Within ML-r²SCAN+U+rVV10, CuMgTiSe3O10 (P4mm, No. 99) is found to have a predicted band gap of 2.06 eV.

Within ML-DFT (r2SCAN), a single hafnium impurity atom in Ti (P6_3/mmc, No. 194) is found to have a heat of solution with respect to the pure elemental solute of 0.19 eV.

The (10-10) surface plane of Ba6PtN (P-31m, No. 162) was studied in ML-BEEF-vdW, on RPBE's structures, where its BEEF-vdW oxygen adsorption energy E_ads equals -2.28 eV.

Ba6Mn5OS15 (C2221) was studied in ML-DFT (r2SCAN), where its electron effective mass equals 3.5 m0.

Within ML-DFT (r2SCAN), a largely disordered HfIr gate on a-HfSiO4 (remark: a learned potential made the glass; this method failed a lab check) is found to have a Φ_m,eff of 4.08 eV.

Within ML-r²SCAN and r²SCAN+rVV10, Sr4BiNTe (I4mm, No. 107) is found to have a static relative permittivity of 18.1.

Within ML-DFT (r2SCAN), a neutral Li vacancy in LiYTe2 (P-3m1) (Li-rich) is found to have a ΔE_f of 2.28 eV.

Within ML-DFT (r2SCAN), V_O^{×} in Ca8MgAl3Nb4O24 (C2/m, No. 12) (O-rich chemical potentials) is found to have a ΔE_f of 0.00 eV.

the Os (0001)/TiSi-ended Mn5Si3-structured Ti5Si3 (0001) interface was studied in ML-r²SCAN+rVV10 (remark: this method failed a lab check), where its W_sep equals 4.66 J/m2.

Y6PtI10 (P-1) was studied in ML-hybrid DFT (HSE06), where its predicted band gap equals 0.91 eV.

Within ML-r²SCAN+rVV10, the WSi2 (110)–BiOCl monolayer interface is found to have an unrelaxed work of separation W_sep of 0.50 J/m2.

amorphous 61.4Ta2O5·14La2O3·24.6ZrO2 was studied in ML-r²SCAN+rVV10 (remark: a learned potential made the glass), where its E-modulus equals 93 GPa.